Estimated by a model fitted to DFT

| crystal | symmetry | case | method | result |
|---|---|---|---|---|
| HfO2 | Pca21 | Mo on Hf's site next to Nb on Hf's site | estimated hybrid DFT (HSE06) | pair binding energy (energy cost of separating the pair) for ($\mathrm{Mo_{Hf}}$-$\mathrm{Nb_{Hf}}$) (q = -4) from $\mathrm{Mo_{Hf}}$ (q = -3) + $\mathrm{Nb_{Hf}}$ (q = -1) -0.02 eV |
| N$_{2}$OSi$_{2}$ | Cmc2$_{1}$, no. 36 | Te-N pair (TeO–NO) | surrogate hybrid DFT (HSE06) | pair binding energy (energy cost of separating the pair) for ($\mathrm{N_{O}}$-$\mathrm{Te_{O}}$) (q = -1) from $\mathrm{N_{O}}$ (q = -1) + $\mathrm{Te_{O}}$ (q = 0) 0.15 eV |
| InP | - | F-Cd pair ($\mathrm{F_{i}}$–$\mathrm{Cd_{In}}$) | surrogate hybrid DFT (HSE06) | pair binding energy (energy cost of separating the pair) for ($\mathrm{Cd_{In}}$-$\mathrm{F_{i}}$) (q = -2) from $\mathrm{Cd_{In}}$ (q = -1) + $\mathrm{F_{i}}$ (q = -1) -0.34 eV |
| beta-Ga$_{2}$O$_{3}$ | - | Mn-Fe pair (MnGa–FeGa) | ML-predicted hybrid DFT (HSE06) | pair binding energy (energy cost of separating the pair) for ($\mathrm{Fe_{Ga}}$-$\mathrm{Mn_{Ga}}$) (q = -1) from $\mathrm{Fe_{Ga}}$ (q = 0) + $\mathrm{Mn_{Ga}}$ (q = -1) 0.1 eV |
| alpha-quartz O$_{2}$Si | P3$_{2}$21, no. 154 | H-Ag pair ($\mathrm{H_{i}}$–$\mathrm{Ag_{Si}}$) | ML-hybrid DFT (HSE06) | pair binding energy (energy cost of separating the pair) for ($\mathrm{Ag_{Si}}$-$\mathrm{H_{i}}$) (q = -4) from $\mathrm{Ag_{Si}}$ (q = -3) + $\mathrm{H_{i}}$ (q = -1) -1.21 eV |
| wurtzite BeO | P63mc | Li on Be's site next to Sb on Be's site | ML-estimated hybrid DFT (HSE06) | pair binding energy (energy cost of separating the pair) for ($\mathrm{Li_{Be}}$-$\mathrm{Sb_{Be}}$) (q = 0) from $\mathrm{Li_{Be}}$ (q = -1) + $\mathrm{Sb_{Be}}$ (q = +1) 0.77 eV |
| AsGa | - | W-Se pair (WGa–SeAs) | ML-hybrid DFT (HSE06) | pair binding energy (energy cost of separating the pair) for ($\mathrm{Se_{As}}$-$\mathrm{W_{Ga}}$) (q = +1) from $\mathrm{Se_{As}}$ (q = +1) + $\mathrm{W_{Ga}}$ (q = 0) 0.33 eV |
| monoclinic ZrO2 | P21/c | In on Zr's site next to Y on Zr's site | ML-hybrid DFT (HSE06) | pair binding energy (energy cost of separating the pair) for ($\mathrm{In_{Zr}}$-$\mathrm{Y_{Zr}}$) (q = 0) from $\mathrm{In_{Zr}}$ (q = 0) + $\mathrm{Y_{Zr}}$ (q = 0) 1.16 eV |
| HfO$_{4}$Zr | Pc, no. 7 | Zn-Be pair (ZnHf–BeHf), ordered alloy structure | ML-hybrid DFT (HSE06) | pair binding energy (energy cost of separating the pair) for neutral pair from neutral constituents 1.67 eV |
| bixbyite In$_{2}$O$_{3}$ | Ia$\bar{3}$, no. 206 | Cu-S pair ($\mathrm{Cu_{i}}$–$\mathrm{S_{O}}$) | ML-estimated hybrid DFT (HSE06) | pair binding energy (energy cost of separating the pair) for neutral pair from neutral constituents 0.41 eV |
| MgO | - | H-Cu pair ($\mathrm{H_{i}}$–$\mathrm{Cu_{i}}$) | ML-predicted hybrid DFT (HSE06) | pair binding energy (energy cost of separating the pair) for ($\mathrm{Cu_{i}}$-$\mathrm{H_{i}}$) (q = +3) from $\mathrm{Cu_{i}}$ (q = +2) + $\mathrm{H_{i}}$ (q = +1) -0.65 eV |
| SeZn | - | Li-As pair ($\mathrm{Li_{i}}$–$\mathrm{As_{Zn}}$) | ML-hybrid DFT (HSE06) | pair binding energy (energy cost of separating the pair) for ($\mathrm{As_{Zn}}$-$\mathrm{Li_{i}}$) (q = 0) from $\mathrm{As_{Zn}}$ (q = -1) + $\mathrm{Li_{i}}$ (q = +1) 0.8 eV |
| rhombohedral AlLaO$_{3}$ | - | Be-Re pair ($\mathrm{Be_{i}}$–$\mathrm{Re_{Al}}$) | ML-estimated hybrid DFT (HSE06) | pair binding energy (energy cost of separating the pair) for ($\mathrm{Re_{Al}}$-$\mathrm{Be_{i}}$) (q = +2) from $\mathrm{Re_{Al}}$ (q = 0) + $\mathrm{Be_{i}}$ (q = +2) 0.43 eV |
| zinc-blende SiGe | F-43m | P on Si's site next to interstitial N, an ordered alloy | ML-hybrid DFT (HSE06) | pair binding energy (energy cost of separating the pair) for ($\mathrm{P_{Si}}$-$\mathrm{N_{i}}$) (q = 0) from $\mathrm{P_{Si}}$ (q = +1) + $\mathrm{N_{i}}$ (q = -1) 0.71 eV |
| zinc-blende GaP | F-43m | Zn on Ga's site next to Zn on Ga's site | ML-hybrid DFT (HSE06) | pair binding energy (energy cost of separating the pair) for ($\mathrm{Zn_{Ga}}$-$\mathrm{Zn_{Ga}}$) (q = -2) from $\mathrm{Zn_{Ga}}$ (q = -1) + $\mathrm{Zn_{Ga}}$ (q = -1) -0.35 eV |
| wurtzite AlN | P63mc | Fe on Al's site next to Ti on Al's site | ML-hybrid DFT (HSE06) | pair binding energy (energy cost of separating the pair) for neutral pair from neutral constituents 1.01 eV |
| diamond cubic Si | Fd-3m | P on Si's site next to Pd on Si's site | ML-predicted hybrid DFT (HSE06) | pair binding energy (energy cost of separating the pair) for ($\mathrm{P_{Si}}$-$\mathrm{Pd_{Si}}$) (q = -1) from $\mathrm{P_{Si}}$ (q = +1) + $\mathrm{Pd_{Si}}$ (q = -1) + e⁻ 0.98 eV |
| GaInO$_{4}$Zn | P2/m, no. 10 | P-Hf pair (PIn–HfIn), ordered alloy structure | ML-hybrid DFT (HSE06) | pair binding energy (energy cost of separating the pair) for ($\mathrm{Hf_{In}}$-$\mathrm{P_{In}}$) (q = +3) from $\mathrm{Hf_{In}}$ (q = +1) + $\mathrm{P_{In}}$ (q = +2) -0.17 eV |
| 2H-MoS$_{2}$ | P6$_{3}$/mmc, no. 194 | Zn-Sn pair (ZnMo–SnMo) | ML-hybrid DFT (HSE06) | pair binding energy (energy cost of separating the pair) for ($\mathrm{Sn_{Mo}}$-$\mathrm{Zn_{Mo}}$) (q = -3) from $\mathrm{Sn_{Mo}}$ (q = -1) + $\mathrm{Zn_{Mo}}$ (q = -2) -0.41 eV |
| zircon (O$_{4}$SiZr) | - | N-K pair (NO–KZr) | ML-predicted hybrid DFT (HSE06) | pair binding energy (energy cost of separating the pair) for ($\mathrm{K_{Zr}}$-$\mathrm{N_{O}}$) (q = 0) from $\mathrm{K_{Zr}}$ (q = -1) + $\mathrm{N_{O}}$ (q = +1) 2.8 eV |
| Ge | - | Ni-F pair ($\mathrm{Ni_{i}}$–$\mathrm{F_{i}}$) | ML-estimated hybrid DFT (HSE06) | pair binding energy (energy cost of separating the pair) for ($\mathrm{F_{i}}$-$\mathrm{Ni_{i}}$) (q = -1) from $\mathrm{F_{i}}$ (q = -1) + $\mathrm{Ni_{i}}$ (q = 0) 0.23 eV |
| α-Al2O3 | R-3c | Nb on Al's site next to Si on O's site | estimated hybrid DFT (HSE06) | pair binding energy (energy cost of separating the pair) for ($\mathrm{Nb_{Al}}$-$\mathrm{Si_{O}}$) (q = -4) from $\mathrm{Nb_{Al}}$ (q = -2) + $\mathrm{Si_{O}}$ (q = -2) 0.33 eV |
| diamond (C) | - | Ni-Cl pair ($\mathrm{Ni_{i}}$–$\mathrm{Cl_{C}}$) | estimated hybrid DFT (HSE06) | pair binding energy (energy cost of separating the pair) for p-type limit, E$_{F}$ = E$_{v}$ -1.72 eV |
| 4H-CSi | P6$_{3}$mc, no. 186 | Ga-F pair (GaC–FC) | ML-hybrid DFT (HSE06) | pair binding energy (energy cost of separating the pair) for neutral pair from neutral constituents 3.31 eV |